Property summary for Cd0.04In0.96Te0.01As0.99: ML-estimated band gap energy, 0.72 eV.